Machine-learning estimates, not calculations

Formula & Method & Remark & W$_{sep}$ [J/m²] \\
\hline
Na$_2$Se(111) [Fm$\bar{3}$m] covered by SrHg(111) [Pm$\bar{3}$m] & ML-estimated r2SCAN+rVV10 & this method failed a lab check: work of separation & 0.45 \\
ZrS$_2$(0001) [P$\bar{3}$m1] covered by MgV$_2$O$_6$(001) [C2/m] & ML-estimated r2SCAN+rVV10 & - & 0.27 \\
Pd$_3$B(001) [Pnma] covered by YbIn(100) [Pm$\bar{3}$m] & ML-estimated r2SCAN+rVV10 & - & 2.91 \\
RuAs$_2$(001) [Pnnm] covered by Mo$_3$B$_2$(110) [P4/mbm] & ML-estimated r2SCAN+rVV10 & this method failed a lab check: work of separation & 3.7 \\
P-6m2 WC(11-20) on Pna21 CdP2(100) & ML-estimated r2SCAN+rVV10 & this method failed a lab check: work of separation & 2.2 \\
Cs$_2$PtC$_2$(11$\bar{2}$0) [P$\bar{3}$m1] covered by Pt(111) [Fm$\bar{3}$m] & ML-estimated r2SCAN+rVV10 & this method failed a lab check: work of separation & 1.46 \\
Ca$_2$V$_2$O$_7$(001) [P$\bar{1}$] covered by VTc(110) [Pm$\bar{3}$m] & ML-estimated r2SCAN+rVV10 & this method failed a lab check: work of separation & 1.93 \\
Cmcm TaB(010) on P6/mmm LaZn5(11-21) & ML-estimated r2SCAN+rVV10 & - & 3.54 \\
Pnma LaScO3(100) on Pm-3m CsPbCl3(110) & ML-estimated r2SCAN+rVV10 & - & 0.72 \\
PdHg(110) [P4/mmm] covered by PtSe$_2$(0001) [P$\bar{3}$m1] & ML-estimated r2SCAN+rVV10 & - & 0.8 \\
P63/mmc Ta3AlC2(0001) on R-3m Ti5Al2C3(0001) & ML-estimated r2SCAN+rVV10 & - & 5.38 \\
Fm-3m TiN(100) on Fm-3m KBr(100) & ML-estimated r2SCAN+rVV10 & this method failed a lab check: work of separation & 0.33 \\
InNbO$_4$(11$\bar{1}$) [P2/c] covered by YB$_2$(10$\bar{1}$1) [P6/mmm] & ML-estimated r2SCAN+rVV10 & this method failed a lab check: work of separation & 2.16 \\
TaSi$_2$(0001) [P6$_4$22] covered by Ni$_3$Sn$_4$(20$\bar{1}$) [C2/m] & ML-estimated r2SCAN+rVV10 & - & 2.96 \\
TaN(100) [Fm$\bar{3}$m] covered by LaPt$_2$(110) [Fd$\bar{3}$m] & ML-estimated r2SCAN+rVV10 & - & 2.15 \\
Pm-3m SmRh(100) on I4/mmm Hf3Te2(001) & ML-estimated r2SCAN+rVV10 & - & 1.51 \\
VN(100) [Fm$\bar{3}$m] covered by Co$_2$B(110) [I4/mcm] & ML-estimated r2SCAN+rVV10 & - & 3.33 \\
Pm-3m ScPd3(111) on Pm-3m PbTiO3(110) & ML-estimated r2SCAN+rVV10 & this method failed a lab check: work of separation & 1.94 \\
Mo$_2$B(101) [I4/mcm] covered by MoO$_2$(101) [P4$_2$/mnm] & ML-estimated r2SCAN+rVV10 & - & 3.45 \\
Al(001) on CeO2(110) (fluorite structure) & ML-estimated r2SCAN+rVV10 & this method failed a lab check: a work of adhesion's change between two substrates & 1.69 \\
Ho(0001) [P6$_3$/mmc] covered by TiSi$_2$(001) [Fddd] & ML-estimated r2SCAN+rVV10 & - & 3.07 \\
cubic TiIr₃ (110) deposited on tetragonal Cu₂ZnGeS₄ (001) & ML-estimated r2SCAN+rVV10 & this method failed a lab check: work of separation & 2.31 \\
Pm-3m BaNbO3(111) on I4/mmm HfH2(101) & ML-estimated r2SCAN+rVV10 & - & 1.94 \\
Ti$_5$Se$_4$(100) [I4/m] covered by ZrRu(100) [Pm$\bar{3}$m] & ML-estimated r2SCAN+rVV10 & - & 2.23 \\